Surrogate-model predictions

Compound  Functional  Remark  Work of separation [J/m²]
Pmmn CuTe(001) on P-6m2 WC(10-10)  ML-predicted r²SCAN+rVV10  -  0.56
PbS(100) [Fm-3m]/MgI2(0001) [P-3m1] interface  ML-predicted r²SCAN+rVV10  -  0.23
Y5Ge3(10-10) [P63/mcm]/Ba2Nb5O9(001) [P4/mmm] interface  ML-predicted r²SCAN+rVV10  -  2.16
ScS(100) [Fm-3m]/CaP(10-10) [P-62m] interface  ML-predicted r²SCAN+rVV10  this method failed a lab check: work of separation  1.13